Rough figures, taken from calculations and perturbed at random.

Going by approximate HSE06+SOC, the band offset VBM(first layer) − VBM(second layer) for In0.1875Ga0.8125As0.375P0.625/In0.5625Al0.0625Ga0.375P on GaAs(001) should be 0.3 eV.
As for substitutional Cd on the Al, Ga or In site at the In0.5Al0.5P/In0.5Ga0.5P(001) heterointerface (0.78×10¹⁴ per cm²), the bulk-to-interface segregation energy ΔE_seg (In0.5Ga0.5P bulk reference) with approximate DFT (r2SCAN) comes out at about 0.05 eV.
This section concerns gallium substituted for germanium or silicon at the interface of Si0.5Ge0.5 grown on Si(110) (0.6×10¹⁴ per cm²) (remark: the alloy is an ordered stand-in), whose bulk-to-interface segregation energy ΔE_seg (Si0.5Ge0.5 bulk reference) in approximate DFT (r2SCAN) is 0.0 eV.
Next is Ag on Zn's site next to a vacancy of Zn in wurtzite ZnO (P63mc), where approximate hybrid DFT (HSE06) puts the Eb for (Ag(Zn)–V(Zn))′ from Ag(Zn)× + V(Zn)′ (positive means attraction) at about 0.90 eV.
The interfacial segregation energy (Si bulk reference) that approximate DFT (r2SCAN) assigns to an interstitial fluorine impurity at the film-substrate interface of Si0.5Ge0.5 on Si(111) (0.65×10¹⁴ per cm²) (remark: the alloy is an ordered stand-in) is about -0.03 eV.
Applied to interstitial Fe diffusion in wurtzite GaN (P63mc, No. 186, doubly positive, unpaired electrons: 4), approximate hybrid DFT (HSE06) gives the migration barrier within the (0 0 1) plane as about 1.5 eV.
The approximate hybrid DFT (HSE06) functional places the transition level ε(-/2-) measured from the VBM for Be substituting for Ga complexed with Fe substituting for Ga in β-Ga2O3 at 4.0 eV.
